Machine-learning estimates, not calculations

Q: What does ML-predicted r2SCAN+rVV10 give for MoB2(01-12)/Tm(0001)?
A: The ideal work of separation (W_sep) is 3.8 J/m2.

Q: What does ML-predicted r2SCAN+rVV10 give for Cr3C(011)/Ti2O(0001)?
A: The ideal work of separation (W_sep) is 5.5 J/m2.

Task: estimate the ML-predicted r2SCAN+rVV10 result for ScPt3(100)/Hf3Ge(100).
Answer: ideal work of separation (W_sep) 5 J/m2

Task: estimate the ML-predicted r2SCAN+rVV10 result for Zr(10-11)/PtIn2(110).
Answer: ideal work of separation (W_sep) 3 J/m2

Q: What does ML-predicted r2SCAN+rVV10 give for Ho(10-11)/SrY2O4(001) (remark: this method failed a lab check: work of separation)?
A: The ideal work of separation (W_sep) is 1.8 J/m2.

Task: estimate the ML-predicted r2SCAN+rVV10 result for Ni(100)/InGaO3(10-12) (remark: this method failed a lab check: work of separation).
Answer: ideal work of separation (W_sep) 2.4 J/m2

Q: What does ML-predicted r2SCAN+rVV10 give for Y2C(0001)/RuAl(110)?
A: The ideal work of separation (W_sep) is 3.4 J/m2.

Task: estimate the ML-predicted r2SCAN+rVV10 result for Pa-3 PdAs2(100) on Fm-3m LiI(100) (remark: this method failed a lab check: work of separation).
Answer: ideal work of separation (W_sep) 0.5 J/m2

Task: estimate the ML-predicted r2SCAN+rVV10 result for NiAs(10-10)/Ta3Al2C(110).
Answer: ideal work of separation (W_sep) 2.9 J/m2

Q: What does ML-predicted r2SCAN+rVV10 give for SrZnO2(100)/GaAs(110)?
A: The ideal work of separation (W_sep) is 0.6 J/m2.

Q: What does ML-predicted r2SCAN+rVV10 give for Pm-3m SrHg(100) on Fd-3m Si(100) (remark: this method failed a lab check: work of separation)?
A: The ideal work of separation (W_sep) is 3 J/m2.

Q: What does ML-predicted r2SCAN+rVV10 give for NiSi2(111)/PrBr3(10-10) (remark: this method failed a lab check: work of separation)?
A: The ideal work of separation (W_sep) is 0.2 J/m2.